Neural-network predictions for materials that may not exist.

Compound, Space group, Functional, Result
Al3Ti, "P-6m2, No. 187", "ML-r²SCAN+rVV10, quasi-harmonic to first order", r²SCAN orientation-averaged coefficient of linear thermal expansion at 300 K 11.6 10⁻⁶/K
Pd4Al3Ge, Im-3m, "ML-r²SCAN, quasi-harmonic to first order", r²SCAN orientation-averaged coefficient of linear thermal expansion at 300 K 15.9 10⁻⁶/K
C15H19NO3S, P-1, "ML-r²SCAN+rVV10, quasi-harmonic to first order", r²SCAN orientation-averaged coefficient of linear thermal expansion at 300 K 23.6 10⁻⁶/K
Cu2Sb2PtAu2, "Cmc21, No. 36", "ML-r²SCAN, quasi-harmonic to first order", r²SCAN orientation-averaged coefficient of linear thermal expansion at 300 K 15.4 10⁻⁶/K
Sm2CdN, Cmcm, "ML-r²SCAN, quasi-harmonic to first order", r²SCAN orientation-averaged coefficient of linear thermal expansion at 300 K 11.5 10⁻⁶/K
Lu4O5, "P63/mmc, No. 194", "ML-r²SCAN, quasi-harmonic to first order", r²SCAN orientation-averaged coefficient of linear thermal expansion at 300 K 8.1 10⁻⁶/K
UNi4Zn, "F-43m, No. 216", "ML-r²SCAN, quasi-harmonic to first order", r²SCAN orientation-averaged coefficient of linear thermal expansion at 300 K 11.9 10⁻⁶/K
Nb4CoB, "P4/mcc, No. 124", "ML-r²SCAN, quasi-harmonic to first order", r²SCAN orientation-averaged coefficient of linear thermal expansion at 300 K 6.3 10⁻⁶/K
MgSe, "F-43m, No. 216", ML-r²SCAN+rVV10, α_V/3 at 300 K 5.5 10⁻⁶/K
ordered Cs0.5Na0.5Se2, "P212121, No. 19", "ML-r²SCAN+rVV10, quasi-harmonic to first order", r²SCAN orientation-averaged coefficient of linear thermal expansion at 300 K 29.1 10⁻⁶/K
CrPd, "P4/mmm, No. 123", ML-r2SCAN, α_V/3 at 300 K 12.9 10⁻⁶/K
SnV4S8, "F-43m, No. 216", ML-r2SCAN, α_V/3 at 300 K 10.7 10⁻⁶/K
Sc4P, "P1, No. 1", ML-r²SCAN+rVV10, α_V/3 at 300 K 9.8 10⁻⁶/K
TiB2, "P6/mmm, No. 191", ML-r2SCAN, α_V/3 at 300 K 5.1 10⁻⁶/K
MnFe, "Pmmn, No. 59", "ML-r²SCAN, quasi-harmonic to first order", r²SCAN orientation-averaged coefficient of linear thermal expansion at 300 K 13.5 10⁻⁶/K
KIrS2, "I4/mcm, No. 140", "ML-r²SCAN, quasi-harmonic to first order", r²SCAN orientation-averaged coefficient of linear thermal expansion at 300 K 17.2 10⁻⁶/K
BaTiN2, P4/nmm, ML-r2SCAN, α_V/3 at 300 K 8.5 10⁻⁶/K
YMnP, Pnma, ML-r2SCAN, α_V/3 at 300 K 11.8 10⁻⁶/K
Ga8Ge15Sb9, "P-4m2, No. 115", "ML-r²SCAN, quasi-harmonic to first order", r²SCAN orientation-averaged coefficient of linear thermal expansion at 300 K 6.6 10⁻⁶/K
Hf4ZnTh2N, "R-3m, No. 166", "ML-r²SCAN, quasi-harmonic to first order", r²SCAN orientation-averaged coefficient of linear thermal expansion at 300 K 7.7 10⁻⁶/K
Y2Cu16Zn, "R3m, No. 160", "ML-r²SCAN, quasi-harmonic to first order", r²SCAN orientation-averaged coefficient of linear thermal expansion at 300 K 14.9 10⁻⁶/K
ordered MgSe0.5S0.5, "P3m1, No. 156", ML-r2SCAN, α_V/3 at 300 K 5.5 10⁻⁶/K
Ba2RhIrSi2, P-4m2, ML-r2SCAN, α_V/3 at 300 K 12.4 10⁻⁶/K
MgAu2Sn, "Pm, No. 6", ML-r2SCAN, α_V/3 at 300 K 20.4 10⁻⁶/K
ordered Cd0.75Zn0.25S, "I-42m, No. 121", "ML-r²SCAN, quasi-harmonic to first order", r²SCAN orientation-averaged coefficient of linear thermal expansion at 300 K 5.2 10⁻⁶/K
Sc8FeGeBi2Ru3, "Fm-3m, No. 225", ML-r2SCAN, α_V/3 at 300 K 11.1 10⁻⁶/K
BaBO3, Pnma, "ML-r²SCAN, quasi-harmonic to first order", r²SCAN orientation-averaged coefficient of linear thermal expansion at 300 K 11.6 10⁻⁶/K
Hf3ZrNb2Zn2, "Cm, No. 8", "ML-r²SCAN, quasi-harmonic to first order", r²SCAN orientation-averaged coefficient of linear thermal expansion at 300 K 8.4 10⁻⁶/K
YN, "Fm-3m, No. 225", ML-r2SCAN, α_V/3 at 300 K 8.7 10⁻⁶/K
La2HfN3, "P-3m1, No. 164", "ML-r²SCAN, quasi-harmonic to first order", r²SCAN orientation-averaged coefficient of linear thermal expansion at 300 K 8.9 10⁻⁶/K
FePd5Ga6, "Immm, No. 71", "ML-r²SCAN, quasi-harmonic to first order", r²SCAN orientation-averaged coefficient of linear thermal expansion at 300 K 15.8 10⁻⁶/K
Sc4Ga6PdRh, "P63mc, No. 186", "ML-r²SCAN, quasi-harmonic to first order", r²SCAN orientation-averaged coefficient of linear thermal expansion at 300 K 12.0 10⁻⁶/K